Neural-network predictions for real and hypothetical materials

ML-r²SCAN+D3 run on amorphous Ge38Si8Se54 (remark: a learned potential made the glass) finished: estimated band gap Eg excluding band-tail states = 1.65 eV
ML-r²SCAN+D3 run on a-Si13Sb24Se63 (remark: a learned potential made the glass) finished: estimated band gap Eg excluding band-tail states = 1.65 eV
ML-DFT (r2SCAN) run on amorphous 66.7SiO2·23.5Y2O3·9.9MgO (remark: a learned potential made the glass) finished: estimated band gap (tail states included) = 4.64 eV
ML-hybrid DFT (HSE06) run on amorphous 52.2TiO2·24.2Al2O3·23.6SiO2 (remark: a learned potential made the glass) finished: estimated band gap (tail states included) = 4.26 eV